Calculated results with some random noise added

- monoclinic HfO2 in P21/c, No. 14, Ta–Ba defect pair (Ta(Hf)–Ba(Hf)): approximate DFT-HSE06 (remark: the host may rearrange around Ba_Hf–Ta_Hf(+1)) (−1/+1) CTL above the VBM 1.21 eV
- wurtzite AlN, Sc–Be defect pair (Sc(Al)–Be(Al)): approximate DFT-HSE06 binding energy E_b (Be(Al)⁻¹ + Sc(Al)⁰ ⇌ (Be(Al)–Sc(Al))⁻¹, energy released on pairing) 0.33 eV
- monoclinic ZrO2 in P21/c, No. 14, Ca–C defect pair (Ca(Zr)–C(O)): approximate DFT-HSE06 (remark: the host may rearrange around C_O–Ca_Zr(+2); the host may rearrange around C_O–Ca_Zr(+1)) (+1/+2) CTL above the VBM 3.21 eV
- ZrSiO4 in I41/amd, No. 141, diffusion of interstitial In, zircon-type, singly positive: approximate DFT-r2SCAN migration energy along [0 0 1] 0.23 eV
- wurtzite GaN in P63mc, No. 186, vacancy–Mn defect pair (V(N)–Mn(Ga)): approximate DFT-HSE06 binding energy E_b (Mn(Ga)⁺² + V(N)⁺¹ ⇌ (Mn(Ga)–V(N))⁺³, energy released on pairing) 0.64 eV
- Si2N2O in Cmc21, No. 36, vacancy–N defect pair (V(O)–N(O)): approximate DFT-HSE06 (0/+1) CTL above the VBM 1.9 eV
- quartz (SiO2) in P3221, No. 154, S–As defect pair (S(O)–As(Si)): approximate DFT-HSE06 binding energy E_b (neutral pair from neutral constituents, energy released on pairing) 1.5 eV
- α-Al2O3, Zn–N defect pair (Zn(Al)–N(O)): approximate DFT-HSE06 (remark: N_O–Zn_Al(+4) may not be converged; N_O(+4) may not be converged) binding energy E_b (Fermi energy at the valence band edge, energy released on pairing) 1.38 eV
- rhombohedral AlLaO3 in R-3c, No. 167, N–N defect pair (N(O)–N(O)): approximate DFT-HSE06 (remark: the host may rearrange around N_O(+2)) binding energy E_b (N(O)⁺² + N(O)⁺² ⇌ (N(O)–N(O))⁺⁴, energy released on pairing) 3.38 eV
- β-Ga2O3, C–Al defect pair (C(O)–Al(Ga)): approximate DFT-HSE06 (remark: Al_Ga–C_O(+4) has rearranged away from the named sites) binding energy E_b (Al(Ga)⁰ + C(O)⁺⁴ ⇌ (Al(Ga)–C(O))⁺⁴, energy released on pairing) -0.27 eV
- cubic Sc2O3 in Ia-3, N on O's site next to a vacancy of O: approximate DFT-HSE06 (remark: N_O–v_O(+6) may not be converged) (+4/+6) CTL above the VBM 0.82 eV
- SiGe in F-43m, No. 216, diffusion of interstitial Ru, ordered zinc-blende, net charge 0, unpaired electrons: 2: approximate DFT-r2SCAN (remark: The search reached its limit of time before it had tried every likely hop, so a lower path is likelier than usual) ΔE_m for 3D migration 1.56 eV